## Ba2GaGe (space group Amm2), (302) surface
ML-DFT (r2SCAN) results
work function: 2.3 eV

## amorphous Ga28Sn8Te43Se21
ML-DFT (r2SCAN) results
remark: a learned potential made the glass
static dielectric constant: 20